Properties predicted by machine learning for materials that may not exist (not simulated directly).

compound; symmetry; case; method; remark; donor ionization energy (1+/0) [eV]
Cu2Co4Ga9Li9P12; P-1, No. 2; silicon atom occupying a gallium lattice site; ML-r2SCAN+rVV10 with HSE06 band edges; further charges may be stable; 0.07
zinc oxide (ZnO); P6_3mc, No. 186; chromium atom occupying a zinc lattice site; ML-HSE06 hybrid DFT; further charges may be stable; 0.30